Surrogate-model predictions for possibly hypothetical materials

We ran ML-r²SCAN with HSE06 band edges on a H_i center in triclinic Al17O21N3 (No. 1) (in the growth regime where the defect forms most readily) (remark: further charges may be stable) and found that its energy of defect formation with the Fermi level at the gap centre is 1.23 eV. We ran ML-r²SCAN with HSE06 band edges on F on O's site in ZnSc2O4 (Fd-3m) (in the growth that favours it most) (remark: further charges may be stable) and found that its energy of defect formation with the Fermi level at the gap centre is -0.36 eV. We ran ML-r²SCAN with HSE06 band edges on Co on Zr's site in Pb2ZrTiO6 (P4mm) (in the growth that favours it most) (remark: further charges may be stable) and found that its energy of defect formation with the Fermi level at the gap centre is 0.25 eV. When a Sr_C center in orthorhombic Sr2CO4 (No. 62) (in the growth regime where the defect forms most readily) is calculated with ML-r²SCAN with HSE06 band edges (remark: further charges may be stable), the energy of defect formation with the Fermi level at the gap centre is 3.10 eV. We ran ML-r²SCAN with HSE06 band edges on a B_Si center in rhombohedral BaSiF6 (barium hexafluorosilicate) (No. 166) (in the growth regime where the defect forms most readily) (remark: further charges may be stable) and found that its energy of defect formation with the Fermi level at the gap centre is 0.02 eV. We ran ML-r²SCAN with HSE06 band edges on an O_i center in monoclinic ScNb3O9 (No. 11) (in the growth regime where the defect forms most readily) (remark: further charges may be stable) and found that its energy of defect formation with the Fermi level at the gap centre is 2.14 eV. When Ba vacancy in Ba3CaTe4 (Cmmm) (in the growth that favours it most) is calculated with ML-r²SCAN+rVV10 with HSE06 band edges (remark: further charges may be stable), the energy of defect formation with the Fermi level at the gap centre is 1.07 eV. We ran ML-r²SCAN with HSE06 band edges on an As_O center in orthorhombic Ba5ThTi4O15 (No. 35) (in the growth regime where the defect forms most readily) (remark: further charges may be stable) and found that its energy of defect formation with the Fermi level at the gap centre is 2.11 eV. We ran an ML model of the study of a defect (r²SCAN, against HSE06's band edges, with one trapped carrier's self-interaction removed) on an Al_Be center in orthorhombic Be4BPS4 (No. 31) (remark: further charges may be stable) and found that its ΔEf of the defect at midgap under optimal growth conditions for its formation is 0.79 eV. We ran ML-r²SCAN+rVV10 with HSE06 band edges on vanadium substituting for cadmium in tetragonal MgHg2CdTe4 (No. 121) (in the growth regime where the defect forms most readily) (remark: further charges may be stable) and found that its energy of defect formation with the Fermi level at the gap centre is 0.89 eV. When an As_W center in triclinic BiCuW2O8 (No. 2) (in the growth regime where the defect forms most readily) is calculated with ML-r²SCAN with HSE06 band edges (remark: further charges may be stable), the energy of defect formation with the Fermi level at the gap centre is 0.16 eV. We ran ML-r²SCAN with HSE06 band edges on a V_F center in rhombohedral NaSbF6 (sodium hexafluoroantimonate) (No. 148) (in the growth regime where the defect forms most readily) (remark: further charges may be stable) and found that its energy of defect formation with the Fermi level at the gap centre is 0.72 eV. When Zr on In's site in YIn2N3 (P63/mcm) is calculated with an ML model of the study of a defect (r²SCAN, against HSE06's band edges, with one trapped carrier's self-interaction removed) (remark: further charges may be stable), the ΔEf of the defect at midgap under optimal growth conditions for its formation is -0.47 eV. We ran ML-r²SCAN with HSE06 band edges on a Li_Ca center in tetragonal CaZrO3 (calcium zirconate) (No. 82) (in the growth regime where the defect forms most readily) (remark: further charges may be stable) and found that its energy of defect formation with the Fermi level at the gap centre is 0.01 eV. When C on N's site in Mg2NbN3 (C2/c) (in the growth that favours it most) is calculated with ML-r²SCAN with HSE06 band edges (remark: further charges may be stable), the energy of defect formation with the Fermi level at the gap centre is 1.73 eV. When a H_i center in triclinic SrP2F12 (No. 2) (in the growth regime where the defect forms most readily) is calculated with ML-r²SCAN+rVV10 with HSE06 band edges (remark: further charges may be stable), the energy of defect formation with the Fermi level at the gap centre is 1.46 eV. When a Mn_i center in trigonal LiMnIO6 (No. 149) (in the growth regime where the defect forms most readily) is calculated with ML-r²SCAN with HSE06 band edges (remark: further charges may be stable), the energy of defect formation with the Fermi level at the gap centre is 2.48 eV. When a F_i center in trigonal TiS2 (titanium disulfide) (No. 164) (in the growth regime where the defect forms most readily) is calculated with ML-r²SCAN+rVV10 with HSE06 band edges (remark: further charges may be stable), the energy of defect formation with the Fermi level at the gap centre is 1.36 eV. We ran an ML model of the study of a defect (r²SCAN, against HSE06's band edges) on an Y_Th center in orthorhombic Th2Se5 (No. 60) (remark: further charges may be stable) and found that its ΔEf of the defect at midgap under optimal growth conditions for its formation is -0.06 eV. We ran ML-r²SCAN+rVV10 with HSE06 band edges on an In_Se center in triclinic AlIn4GaSb2Se12 (No. 2) (in the growth regime where the defect forms most readily) (remark: further charges may be stable) and found that its energy of defect formation with the Fermi level at the gap centre is 1.72 eV. When a Li_Ge center in cubic HfPtGe (No. 216) (in the growth regime where the defect forms most readily) is calculated with ML-r²SCAN with HSE06 band edges (remark: further charges may be stable), the energy of defect formation with the Fermi level at the gap centre is 1.28 eV. When interstitial Cu in HfO2 (P21/c) (in the growth that favours it most) is calculated with ML-r²SCAN with HSE06 band edges (remark: further charges may be stable), the energy of defect formation with the Fermi level at the gap centre is 2.82 eV. When Br on S's site in Cs2Ni3S4 (Fmmm) (in the growth that favours it most) is calculated with ML-r²SCAN+rVV10 with HSE06 band edges (remark: further charges may be stable), the energy of defect formation with the Fermi level at the gap centre is 1.89 eV. We ran ML-r²SCAN with HSE06 band edges on a Sn_Sb center in monoclinic Ba2BiSbO6 (No. 12) (in the growth regime where the defect forms most readily) (remark: further charges may be stable) and found that its energy of defect formation with the Fermi level at the gap centre is -0.40 eV. We ran ML-r²SCAN+rVV10 with HSE06 band edges on a Mg_Ca center in trigonal Ca2Bi2S5 (No. 164) (in the growth regime where the defect forms most readily) (remark: further charges may be stable) and found that its energy of defect formation with the Fermi level at the gap centre is 0.09 eV. When Mn vacancy in Co3Mn5O16 (Cm) (in the growth that favours it most) is calculated with ML-r²SCAN with HSE06 band edges (remark: further charges may be stable), the energy of defect formation with the Fermi level at the gap centre is 4.96 eV. We ran ML-r²SCAN with HSE06 band edges on Al on Cd's site in CdAl10O16 (R3m) (in the growth that favours it most) (remark: further charges may be stable) and found that its energy of defect formation with the Fermi level at the gap centre is -0.92 eV. When interstitial S in CaTiO3 (R3c) is calculated with an ML model of the study of a defect (r²SCAN, against HSE06's band edges) (remark: further charges may be stable), the ΔEf of the defect at midgap under optimal growth conditions for its formation is 3.63 eV. When a Sn_As center in monoclinic BaGa2As2 (No. 14) (in the growth regime where the defect forms most readily) is calculated with ML-r²SCAN+rVV10 with HSE06 band edges (remark: further charges may be stable), the energy of defect formation with the Fermi level at the gap centre is 0.67 eV. We ran an ML model of the study of a defect (r²SCAN, against HSE06's band edges) on a Na_i center in triclinic Hf3ZrO8 (No. 2) (remark: further charges may be stable) and found that its ΔEf of the defect at midgap under optimal growth conditions for its formation is 1.26 eV. When Er on Lu's site in LuCu7O12 (Im-3) is calculated with an ML model of the study of a defect (r²SCAN, against HSE06's band edges) (remark: further charges may be stable), the ΔEf of the defect at midgap under optimal growth conditions for its formation is 0.28 eV. We ran ML-r²SCAN with HSE06 band edges on a Ca_Zn center in trigonal CaZnO2 (No. 152) (in the growth regime where the defect forms most readily) (remark: further charges may be stable) and found that its energy of defect formation with the Fermi level at the gap centre is 1.08 eV.